Machine-learning estimates, not calculations

Q: What does estimated HSE06 hybrid DFT give for a native O interstitial paired with the Co interstitial in baddeleyite-type hafnium oxide?
A: The E<sub>b</sub> (positive means attraction) for neutral defects is 3.4 eV.